Estimates for ideal, clean interfaces

estimated r2SCAN+rVV10 predicts that NbSe₂ (0001) [P6₃/mmc]/Tl₂PtCl₆ (111) [Fm3̄m] (remark: this method failed a lab check: work of separation) has a work of separation of 0.32 J/m².